Properties predicted by machine learning

With ML-r2SCAN meta-GGA, we obtain for the (210) Co6Mg2Ba6Te9C4O14 surface [P1, triclinic] (from the bulk band edges) an ionisation energy of 4.19 eV.

Calculations on the (11-1) SrBa2Ge12O27 surface [C2, monoclinic] (from the bulk band edges) with ML-r2SCAN meta-GGA yield an ionisation energy of 7.59 eV.

Calculations on the (0001) AlS surface [R-3m, rhombohedral] (from the bulk band edges) with ML-HSE06 hybrid DFT yield an ionisation energy of 6.16 eV.

Calculations on the (100) Cs3Sb surface [Fm-3m, cubic] (from the bulk band edges) with ML-HSE06 hybrid DFT yield an ionisation energy of 1.86 eV.

With ML-HSE06 hybrid DFT, we obtain for the (110) BeY2Se2O2 surface [Pnma, orthorhombic] (from the bulk band edges) an ionisation energy of 6.06 eV.

Calculations on the (111) surface of Rb2Sb3 [Fmmm] (from the bulk band edges) with ML-HSE06 hybrid DFT yield an ionisation energy of 3.09 eV.

With ML-HSE06 hybrid DFT, we obtain for the (10-10) Pr3CsFr2Te3Br6 surface [P63/mmc, hexagonal] (from the bulk band edges) (remark: 4f levels left out) an ionisation energy of 4.97 eV.

Calculations on the (001) In3AgP2O2 surface [P-4m2, tetragonal] (from the bulk band edges) with ML-r2SCAN+rVV10 yield an ionisation energy of 5.37 eV.

Calculations on the (20-3) surface of Sr2Ca7GePb21Se32 [P-1] (from the bulk band edges) with ML-HSE06 hybrid DFT yield an ionisation energy of 4.70 eV.

Calculations on the (100) surface of ZnHg2S3 [Cmc21] (from the bulk band edges) with ML-HSE06 hybrid DFT yield an ionisation energy of 6.21 eV.

With ML-r2SCAN meta-GGA, we obtain for the (100) surface of In2GaAs3 [I-4m2] (from the bulk band edges) an ionisation energy of 5.01 eV.

Calculations on the (011) surface of YSc3CdS7 [Fmmm] (from the bulk band edges) with ML-HSE06 hybrid DFT yield an ionisation energy of 6.34 eV.

Calculations on the (001) NaP surface [P212121, orthorhombic] (from the bulk band edges) with ML-HSE06 hybrid DFT yield an ionisation energy of 2.83 eV.

Calculations on the (001) surface of Al2AsP [P-4m2] (from the bulk band edges) with ML-r2SCAN meta-GGA yield an ionisation energy of 5.72 eV.

Calculations on the (011) GaC2N3 surface [Pnma, orthorhombic] (from the bulk band edges) with ML-r2SCAN+rVV10 yield an ionisation energy of 6.78 eV.

Calculations on the (210) ZnCsPO4 surface [P4/mmm, tetragonal] (from the bulk band edges) with ML-HSE06 hybrid DFT yield an ionisation energy of 7.39 eV.

With ML-r2SCAN+rVV10, we obtain for the (20-3) Bi2PS2 surface [C2/m, monoclinic] (from the bulk band edges) an ionisation energy of 4.84 eV.

With ML-r2SCAN meta-GGA, we obtain for the (100) C21H19P surface [P1, triclinic] (from the bulk band edges) an ionisation energy of 5.15 eV.

With ML-HSE06 hybrid DFT, we obtain for the (10-14) Ru2Mg4LiH13 surface [P63/mmc, hexagonal] (from the bulk band edges) an ionisation energy of 6.60 eV.

Calculations on the (100) ZrHfO4 surface [P2/c, monoclinic] (from the bulk band edges) with ML-r2SCAN meta-GGA yield an ionisation energy of 7.75 eV.

With ML-HSE06 hybrid DFT, we obtain for the (10-11) MnNiCa3O6 surface [R-3c, rhombohedral] (from the bulk band edges) an ionisation energy of 5.65 eV.

Calculations on the (21-30) RaHo2ThO12H12 surface [P-6, hexagonal] (from the bulk band edges) with ML-HSE06 hybrid DFT (remark: 4f levels left out) yield an ionisation energy of 6.09 eV.

Calculations on the (110) MnCsO2 surface [P-1, triclinic] (from the bulk band edges) with ML-r2SCAN+U yield an ionisation energy of 2.42 eV.

Calculations on the (11-1) surface of TiSn9O20 [C2/m] (from the bulk band edges) with ML-r2SCAN meta-GGA yield an ionisation energy of 8.11 eV.

Calculations on the (100) Pt2Yb2O7 surface [Fd-3m, cubic] (from the bulk band edges) with ML-HSE06 hybrid DFT yield an ionisation energy of 6.28 eV.

Calculations on the (0001) surface of Co2Sn3Se3 [R-3] (from the bulk band edges) with ML-r2SCAN meta-GGA yield an ionisation energy of 4.94 eV.

With ML-r2SCAN meta-GGA, we obtain for the (31-1) BiNbN2O3 surface [P2/m, monoclinic] (from the bulk band edges) an ionisation energy of 5.55 eV.

With ML-HSE06 hybrid DFT, we obtain for the (110) CdGeAs2 surface [I-42d, tetragonal] (from the bulk band edges) an ionisation energy of 5.13 eV.

Calculations on the (010) In2Cr2Na8S5O5 surface [P1, triclinic] (from the bulk band edges) with ML-r2SCAN+U yield an ionisation energy of 3.95 eV.

Calculations on the (10-10) SrI2 surface [R-3m, rhombohedral] (from the bulk band edges) with ML-r2SCAN+rVV10 yield an ionisation energy of 6.69 eV.

Calculations on the (111) surface of SnS [Cmcm] (from the bulk band edges) with ML-HSE06 hybrid DFT yield an ionisation energy of 4.76 eV.

Calculations on the (0001) LuNaSe2 surface [R-3m, rhombohedral] (from the bulk band edges) with ML-r2SCAN+rVV10 yield an ionisation energy of 3.05 eV.